{"compound": "Ba₂MgBiAs", "space_group": "No. 36", "system": "neodymium dopant on a barium site, growth conditions most conducive to defect formation", "method": "ML-r²SCAN+rVV10 with HSE06 band edges", "remark": "further charges may be stable", "formation energy with Fermi level in mid gap [eV]": 0.26}
{"compound": "amorphous Hf₅₃B₂₇C₂₀ (ρ = 2.551 g/cm³)", "method": "ML-r²SCAN+rVV10", "remark": "a learned potential made the glass", "formation energy [eV/atom]": -0.34}
{"compound": "W₃Cd/SiO₂ interface", "method": "ML-r2SCAN", "remark": "a learned potential made the glass; this method failed a lab check", "effective work function [eV]": 3.92}
{"compound": "HgZn₄Te₅", "space_group": "No. 160", "system": "zinc vacancy (V_Zn) diffusion, ion charge: 2, path: the easiest", "method": "ML-r²SCAN on a learned potential's paths", "migration barrier [eV]": 1.24}